Estimates, from a fitted model

# ML-estimated volume per atom [Å³]; ML-estimated Young's modulus [gigapascals]
In2Si2Sr2O9 13.0, 146
K6S2ClO8F 18.2, 32.5
Na2SrW2O8 14.6, 70
Co2CBr2O3 (P4/mbm, No. 127) 17.7, 38.4
Ag13Ge3S16V 22, 36.3
Ca3H12Ga2 10.7, 61
Ga0.96Al0.04Se 24, 47.6
Rb4SiP4Se12 30, 18.3